Predictions of a model fitted to DFT for known or invented materials (not calculations):

Formula & Symmetry & Theory & Hydrostatic bulk modulus [GPa] \\
\hline
ScSAgAl & P4mm, #99 & ML-r2SCAN & 85 \\